Estimated by a model fitted to DFT

Crystal & Space group & System & Functional & Remark & Result \\
\hline
zircon-type ZrSiO4 & - & Li_Zr substitutional defect and an empty O lattice site on neighbouring sites & ML-HSE06 & shallow levels aren't counted & energy of the -1/-3 transition below the conduction band bottom 1.85 eV \\
2H-MoS2 & P63/mmc & Na_i defect immediately neighbouring Ba at a site normally held by Mo & surrogate HSE06 & shallow levels aren't counted & CBM-referenced depth of ε(0/-1) 1.07 eV \\
β-Si3N4 & - & interstitial H immediately neighbouring one Ca atom in place of a host Si atom & ML-predicted HSE06 & shallow levels aren't counted & +1/0 level below the conduction band minimum 5.13 eV \\
silicon & - & nearest-neighbour pair of an extra Si atom between lattice sites and the Na_i defect & ML-HSE06 & shallow levels aren't counted & CBM-referenced depth of ε(+3/+1) 0.98 eV \\
orthorhombic Si2N2O & - & Cu on Si's site next to Se on N's site & ML-HSE06 & shallow levels aren't counted & ε(+1/0) measured down from the conduction band edge 6.14 eV \\
α-Al2O3 & - & 1NN complex of As substituting for O with one Be atom in place of a host Al atom & surrogate HSE06 & shallow levels aren't counted & transition level below conduction band (0/-1) 4.74 eV \\
cubic Sc2O3 & - & nearest-neighbor pair of a Hf atom occupying a Sc site and substitutional Al on the Sc sublattice & surrogate HSE06 & shallow levels aren't counted & energy of the +2/+1 transition below the conduction band bottom 5.46 eV \\
c-BN & - & vacant B site directly beside Li at a site normally held by B & estimated HSE06 & shallow levels aren't counted & transition level below conduction band (-3/-4) 2.03 eV \\
cubic GaP & - & extra K atom between lattice sites as a nearest neighbour of the N_i defect & surrogate HSE06 & shallow levels aren't counted & ε(+1/0) measured down from the conduction band edge 1.69 eV \\
monoclinic HfO2 & - & complex of an extra Co atom between lattice sites and a single S atom replacing O at nearest-neighbour separation & surrogate HSE06 & shallow levels aren't counted & +8/+7 transition level relative to the CBM (downward) 5.2 eV \\